Estimates for ideal, clean interfaces

According to ML-r²SCAN+rVV10, Pd3Sn(111) (Pm-3m)/Ba5Ta4O15(0001) (P-3m1) (remark: this method failed a lab check: work of separation) has a work of separation of 0.76 J/m².

According to ML-r²SCAN+rVV10, P-6m2 ZrTe(10-11) on P-62m Pd2Ge(11-21) has a work of separation of 2.66 J/m².

According to ML-r²SCAN+rVV10, Sr(0001) (P6_3/mmc)/Bi2O2Se(103) (I4/mmm) (remark: this method failed a lab check: work of separation) has a work of separation of 1.8 J/m².

According to ML-r²SCAN+rVV10, Y2BiO2(103) (I4/mmm)/Co(10-10) (P6_3/mmc) has a work of separation of 1.84 J/m².

At the ML-r²SCAN+rVV10 level, Na(100) (Im-3m)/Ta2N(11-2-1) (P-31m) shows a work of separation of 1.11 J/m².